These calculated values have been blurred a little, so none is exact

crystal	symmetry	system	theory	remark	result
wurtzite BeO	#186	Li replacing Be complexed with the O vacancy	approximate HSE06 hybrid DFT	-	binding energy (positive if they attract) (Li_Be(-1) + v_O(+1) → Li_Be–v_O(0)) 1.52 eV
zinc-blende GaAs	F-43m	C on As's site next to Cu on Ga's site	approximate HSE06 hybrid DFT	-	binding energy (positive if they attract) (C_As(-1) + Cu_Ga(0) → C_As–Cu_Ga(-1)) -0.41 eV
corundum (Al2O3)	-	C replacing O complexed with Ti replacing Al	approximate HSE06 hybrid DFT	C_O–Ti_Al(+7) may not be converged; the host may rearrange around C_O–Ti_Al(+7); C_O(+6) may not be converged	binding energy (positive if they attract) (C_O(+6) + Ti_Al(+1) → C_O–Ti_Al(+7)) -2.07 eV
bixbyite In2O3	#206	C replacing O complexed with Mg replacing In	approximate HSE06 hybrid DFT	C_O–Mg_In(+5) may not be converged; C_O(+6) may not be converged	binding energy (positive if they attract) (Fermi level at mid-gap) 3.36 eV
α-quartz SiO2	P3221	As on Si's site next to F on O's site	approximate HSE06 hybrid DFT	-	binding energy (positive if they attract) (As_Si(+1) + F_O(+1) → As_Si–F_O(+2)) -1.15 eV
HfSiO4	I41/amd	vacancy of O next to a vacancy of Si	approximate HSE06 hybrid DFT	v_O–v_Si can rearrange into a lower defect; v_Si(0) can rearrange into a lower defect; v_Si can rearrange into a lower defect	binding energy (positive if they attract) (between neutral defects) 6.45 eV
ordered Hf0.5Zr0.5O2	#7	La replacing Hf complexed with Sr replacing Hf, atomically ordered alloy	approximate HSE06 hybrid DFT	the host may rearrange around La_Hf–Sr_Hf(-1)	binding energy (positive if they attract) (La_Hf(-1) + Sr_Hf(0) → La_Hf–Sr_Hf(-1)) -0.63 eV
N2 O1 Si2	#36	C replacing N complexed with the O vacancy	approximate HSE06 hybrid DFT	-	binding energy (positive if they attract) (C_N(0) + v_O(+1) → C_N–v_O(+1)) 0.87 eV
Al1 N1	-	Ga replacing Al complexed with interstitial N	approximate HSE06 hybrid DFT	-	binding energy (positive if they attract) (Ga_Al(0) + N_i(+3) → Ga_Al–N_i(+3)) 0.36 eV
monoclinic HfO2	#14	In replacing Hf complexed with Ta replacing Hf	approximate HSE06 hybrid DFT	-	binding energy (positive if they attract) (between neutral defects) 4.89 eV
Si	-	substitutional Pt complexed with substitutional Te	approximate HSE06 hybrid DFT	-	binding energy (positive if they attract) (Pt_Si(-1) + Te_Si(+1) → Pt_Si–Te_Si(0)) 1.43 eV
Ga1 N1	-	C replacing Ga complexed with the Ga vacancy	approximate HSE06 hybrid DFT	-	binding energy (positive if they attract) (C_Ga(+1) + v_Ga(+1) → C_Ga–v_Ga(+2)) 1.23 eV
Cu2O	Pn-3m	Cl on O's site next to Zn on Cu's site	approximate HSE06 hybrid DFT	the host may rearrange around Cl_O(-1)	binding energy (positive if they attract) (Cl_O(-1) + Zn_Cu(+1) → Cl_O–Zn_Cu(0)) 1.36 eV
Cd1 Te1	-	Ag replacing Cd complexed with the Cd vacancy	approximate HSE06 hybrid DFT	Ag_Cd–v_Cd can rearrange into a lower defect	binding energy (positive if they attract) (Ag_Cd(-1) + v_Cd(0) → Ag_Cd–v_Cd(-1)) 0.36 eV
monoclinic ZrO2	#14	Ca replacing Zr complexed with an interstitial F atom	approximate HSE06 hybrid DFT	Ca_Zr–F_i(-1) can rearrange into a lower defect; the host may rearrange around Ca_Zr–F_i(-1); Ca_Zr–F_i can rearrange into a lower defect; the host may rearrange around Ca_Zr(0); the host may rearrange around F_i(0); F_i can rearrange into a lower defect	binding energy (positive if they attract) (between neutral defects) 0.43 eV
O1 Zn1	-	Mg replacing Zn complexed with the Zn vacancy	approximate HSE06 hybrid DFT	-	binding energy (positive if they attract) (Fermi level at mid-gap) -0.27 eV